Estimates for ideal, clean interfaces

tetragonal Pa(110) on an orthorhombic K2SO4(100) substrate | ML-r2SCAN+rVV10 (remark: this method failed a lab check: work of separation) | work of separation per unit area 0.91 J/m2
monoclinic BaO2H2(001) on a rhombohedral RbDyS2(0001) substrate | ML-r2SCAN+rVV10 | work of separation per unit area 0.63 J/m2
Cmcm Pd3S(001) on Pm-3n V3Si(110) | ML-r2SCAN+rVV10 | work of separation per unit area 4.79 J/m2
rhombohedral RbErO2(0001) on an orthorhombic SnS(100) substrate | ML-r2SCAN+rVV10 | work of separation per unit area 0.22 J/m2
cubic Ta(100) on an orthorhombic FeAl6(111) substrate | ML-r2SCAN+rVV10 | work of separation per unit area 3.99 J/m2
Pnma Ni2Si(001) on P4/mbm Mo3B2(201) | ML-r2SCAN+rVV10 | work of separation per unit area 4.66 J/m2
cubic MnS(100) on a cubic Ar(110) substrate | ML-r2SCAN+rVV10 | work of separation per unit area 0.16 J/m2
Cmcm SrSn(001) on Fd-3m C(100) | ML-r2SCAN+rVV10 (remark: this method failed a lab check: work of separation) | work of separation per unit area 1.81 J/m2
Al(001) on top of TiSi2(001) (C54 type) | ML-r2SCAN+rVV10 (remark: this method has passed no lab check, and failed one on pairs that react) | interface separation energy 2.5 J/m2
orthorhombic AlGaN2(100) [wurtzite (11-20)] on a rhombohedral Fe2O3(01-12) substrate | ML-r2SCAN+rVV10 | work of separation per unit area 3.49 J/m2
tetragonal TeO2(110) on a tetragonal CuGaSe2(101) substrate | ML-r2SCAN+rVV10 | work of separation per unit area 0.64 J/m2
hexagonal MnSb(10-10) on a cubic HoRh(110) substrate | ML-r2SCAN+rVV10 | work of separation per unit area 2.11 J/m2
P63/mmc Er(0001) on Cmcm NiB(111) | ML-r2SCAN+rVV10 | work of separation per unit area 3.8 J/m2
tetragonal Co2B(101) on a hexagonal Cd(0001) substrate | ML-r2SCAN+rVV10 | work of separation per unit area 2.07 J/m2
I4/mmm TaNi2(001) on P-6m2 MoP(10-10) | ML-r2SCAN+rVV10 | work of separation per unit area 4.56 J/m2
cubic ScS(100) on an orthorhombic SrZnO2(100) substrate | ML-r2SCAN+rVV10 (remark: this method failed a lab check: work of separation) | work of separation per unit area 0.81 J/m2